# A fitted model's guesses for real and hypothetical materials

ML-r2SCAN+rVV10 run on C14H10Cu2N6O (Pc) finished: phonon contribution to the Helmholtz free energy (T = 200 K) = 180.3 meV atom⁻¹
ML-r²SCAN run on MgLaSi2 (I41/amd) finished: figure of merit ρ0λ = 36.1 ×10⁻¹⁶ Ω m²
ML-r2SCAN+rVV10 run on Ga(010) on BN(0001) (layered boron nitride structure) finished: interface distance d_int = 3.68 Å
ML-HSEsol, of the electrons alone, at long wavelengths run on Ag2Hg3Ga2Te2Cl6 (P-1) finished: refractive index (RI) = 2.23